Estimates for ideal, clean interfaces

According to ML-predicted r2SCAN+rVV10, Fm-3m Al(111) on I222 Ag2BaSnS4(100) (remark: this method failed a lab check: work of separation) has a work of separation of 0.9 J/m².